Rough figures, taken from calculations and perturbed at random

approximate HSE06 gives Cl on O's site next to Li on Ga's site in beta-Ga2O3 [C2/m] (remark: the host may rearrange around Cl_O–Li_Ga(+2)) a CBM-referenced depth of ε(+2/+1) of 3.73 eV. approximate HSE06 predicts that an extra, interstitial copper atom beside indium in place of one hafnium atom in monoclinic HfO2 [P21/c] has a ε(+1/0) measured down from the conduction band edge of 2.35 eV.